Machine-learning estimates, not calculations

compound	theory	remark	result
I41/amd Mo2N(101) on Fm-3m Co2MnGa(100)	ML-predicted r²SCAN+rVV10	-	separation work 5.12 J m-2
Mo<sub>3</sub>Ga(100) on a TmAu(100) substrate	ML-predicted r²SCAN+rVV10	-	separation work 3.76 J m-2
VB<sub>2</sub>(10-12) on an AlB2-type YSi<sub>2</sub>(11-20) substrate	ML-predicted r²SCAN+rVV10	-	separation work 2.61 J m-2
P6/mmm TaB2(10-11) on P6/mmm SrPd5(10-10)	ML-predicted r²SCAN+rVV10	-	separation work 3.48 J m-2
hexagonal NbN(10-10) on a Cu<sub>2</sub>GeTe<sub>3</sub>(010) substrate	ML-predicted r²SCAN+rVV10	-	separation work 0.54 J m-2
ScSb(100) on an YbSi<sub>2</sub>(11-20) substrate	ML-predicted r²SCAN+rVV10	-	separation work 1.08 J m-2
PdGe(111) on a SnSe<sub>2</sub>(0001) substrate	ML-predicted r²SCAN+rVV10	this method failed a lab check: work of separation	separation work 0.96 J m-2
I-42m V3S(110) on Fm-3m BaTe(100)	ML-predicted r²SCAN+rVV10	this method failed a lab check: work of separation	separation work 0.87 J m-2
InSb(110) on a ZnF<sub>2</sub>(100) substrate	ML-predicted r²SCAN+rVV10	-	separation work 0.51 J m-2
ScGe<sub>2</sub>(010) on a LuS(100) substrate	ML-predicted r²SCAN+rVV10	-	separation work 2.72 J m-2
Ti<sub>2</sub>InN(10-10) on a Na<sub>2</sub>PtO<sub>2</sub>(001) substrate	ML-predicted r²SCAN+rVV10	this method failed a lab check: work of separation	separation work 0.42 J m-2
P63/mmc TaS2(0001) on Pnma Ca3SiO(110)	ML-predicted r²SCAN+rVV10	this method failed a lab check: work of separation	separation work 1.73 J m-2
CdAs<sub>2</sub>(100) on a BaTe<sub>3</sub>(100) substrate	ML-predicted r²SCAN+rVV10	-	separation work 0.76 J m-2
Cu(111)–Mo-terminated SrMoO<sub>3</sub>(001) interface	ML-predicted r²SCAN+rVV10	this method has passed no lab check, and failed one on pairs that react	ideal work of separation (W<sub>sep</sub>) 1.66 J m-2
LaCd(110) on an AgCoO<sub>2</sub>(10-10) substrate	ML-predicted r²SCAN+rVV10	this method failed a lab check: work of separation	separation work 2.68 J m-2
Immm V3B4(110) on F-43m BN(110)	ML-predicted r²SCAN+rVV10	this method failed a lab check: work of separation	separation work 2.08 J m-2
CoSi<sub>2</sub>(110) on a MnIr(112) substrate	ML-predicted r²SCAN+rVV10	-	separation work 4.26 J m-2
Sc<sub>5</sub>Si<sub>3</sub>(10-10) on a MgBr<sub>2</sub>(0001) substrate	ML-predicted r²SCAN+rVV10	this method failed a lab check: work of separation	separation work 0.43 J m-2
CoPt(001) on a hexagonal La(0001) substrate	ML-predicted r²SCAN+rVV10	-	separation work 4.04 J m-2
KNbO<sub>3</sub>(100) on a Ga<sub>2</sub>AsP(100) [zincblende (110)] substrate	ML-predicted r²SCAN+rVV10	-	separation work 0.42 J m-2
Rh(111)–TiAl-terminated Ti<sub>3</sub>AlC(111) interface	ML-predicted r²SCAN+rVV10	this method has passed no lab check, and failed one on pairs that react	ideal work of separation (W<sub>sep</sub>) 5.83 J m-2
Pm-3m RbAu(100) on P-4m2 InGaAs2(001) [zincblende (100)]	ML-predicted r²SCAN+rVV10	-	separation work 0.98 J m-2
InN(11-20) on a RuP<sub>2</sub>(101) substrate	ML-predicted r²SCAN+rVV10	-	separation work 2.92 J m-2
Zr<sub>2</sub>Se(110) on a Ta<sub>3</sub>B<sub>2</sub>(111) substrate	ML-predicted r²SCAN+rVV10	-	separation work 3.84 J m-2
NiSi(001) on a MnAl(001) substrate	ML-predicted r²SCAN+rVV10	-	separation work 3.69 J m-2
TaSe<sub>3</sub>(001) on a W<sub>2</sub>C(010) substrate	ML-predicted r²SCAN+rVV10	-	separation work 2.22 J m-2
RuO<sub>2</sub>(101) on a PtSb(10-10) substrate	ML-predicted r²SCAN+rVV10	-	separation work 0.85 J m-2
ZrTe<sub>3</sub>(001) on a V<sub>2</sub>C(110) substrate	ML-predicted r²SCAN+rVV10	-	separation work 2.75 J m-2
Cu(001)–B-terminated Ta<sub>2</sub>B(001) interface	ML-predicted r²SCAN+rVV10	this method has passed no lab check, and failed one on pairs that react	ideal work of separation (W<sub>sep</sub>) 3.86 J m-2
Ir<sub>2</sub>P(110) on a ScAlN<sub>2</sub>(010) [wurtzite (10-10)] substrate	ML-predicted r²SCAN+rVV10	this method failed a lab check: work of separation	separation work 2.44 J m-2
ScPt(110) on a CaF<sub>2</sub>(110) substrate	ML-predicted r²SCAN+rVV10	this method failed a lab check: work of separation	separation work 0.99 J m-2
ThN(111) on a LaZn(100) substrate	ML-predicted r²SCAN+rVV10	-	separation work 2.31 J m-2